Learned estimates of DFT results for materials that may not exist:

Within ML-HSE06, C15H14N2O2 [#7] is found to have a predicted energy gap of 3.5 eV.

the Sc0.9Tm0.1O1.5/1L-MoSe2 interface was studied in ML-r²SCAN with hybrid band edges (remark: a learned potential made the glass; this method failed a lab check; 4f levels left out), where its conduction band offset (Sc0.9Tm0.1O1.5 relative to MoSe2) equals 2.5 eV.